Machine-learning estimates, not calculations

{"formula": "I4̄2d MgGeP₂ (001) grown on R3m BaTiO₃ (112̄0)", "xc": "ML-predicted r2SCAN+rVV10", "work of separation [J/m^2]": 1.17}
{"formula": "Pm3̄m HoTl (110) grown on R3̄m LaCuO₂ (011̄2)", "xc": "ML-predicted r2SCAN+rVV10", "remark": "this method failed a lab check: work of separation", "work of separation [J/m^2]": 1.55}
{"formula": "Fm3̄m Co (111) grown on P4₂/mnm GeO₂ (110)", "xc": "ML-predicted r2SCAN+rVV10", "remark": "this method failed a lab check: work of separation", "work of separation [J/m^2]": 1.36}
{"formula": "Fm-3m TiC(100) on I4/mcm V5Si3(110)", "xc": "ML-predicted r2SCAN+rVV10", "work of separation [J/m^2]": 3.51}
{"formula": "P4/mbm Hf₃Ge₂ (110) grown on P6/mmm ThNi₂ (101̄1)", "xc": "ML-predicted r2SCAN+rVV10", "work of separation [J/m^2]": 3.52}
{"formula": "P6̄m2 NbN (101̄2) grown on Pnma Ni₂Ge (101)", "xc": "ML-predicted r2SCAN+rVV10", "work of separation [J/m^2]": 3.89}
{"formula": "Fm3̄m Ir (100) grown on Pnma IrSi (010)", "xc": "ML-predicted r2SCAN+rVV10", "work of separation [J/m^2]": 4.78}
{"formula": "Al (001) on SrSnO₃ (001)", "xc": "ML-predicted r2SCAN+rVV10", "remark": "this method failed a lab check: a work of adhesion's change between two substrates", "work of separation [J/m^2]": 2.47}
{"formula": "Pnma TiB (101) grown on Fd3̄m LuIr₂ (111)", "xc": "ML-predicted r2SCAN+rVV10", "work of separation [J/m^2]": 4.85}
{"formula": "CoAl (110) on LiNbO₃ (112̄0)", "xc": "ML-predicted r2SCAN+rVV10", "remark": "this method failed a lab check: a work of adhesion's change between two substrates", "work of separation [J/m^2]": 1.38}
{"formula": "Cmcm YGe₃ (010) grown on Fd3̄m LaRh₂ (100)", "xc": "ML-predicted r2SCAN+rVV10", "work of separation [J/m^2]": 3.78}
{"formula": "Fm-3m CaSe(100) on Fm-3m SrO(100)", "xc": "ML-predicted r2SCAN+rVV10", "work of separation [J/m^2]": 0.5}
{"formula": "Fm3̄m Rb₂O (110) grown on F4̄3m CuBr (110)", "xc": "ML-predicted r2SCAN+rVV10", "work of separation [J/m^2]": 0.55}
{"formula": "Fm-3m Ni(100) on Fm-3m Pb(100)", "xc": "ML-predicted r2SCAN+rVV10", "work of separation [J/m^2]": 2.66}
{"formula": "Cmcm NiB (010) grown on P6̄m2 TaN (101̄0)", "xc": "ML-predicted r2SCAN+rVV10", "work of separation [J/m^2]": 2.42}
{"formula": "Fddd TiGe₂ (010) grown on P6₃/mmc MoSe₂ (0001)", "xc": "ML-predicted r2SCAN+rVV10", "remark": "this method failed a lab check: work of separation", "work of separation [J/m^2]": 0.38}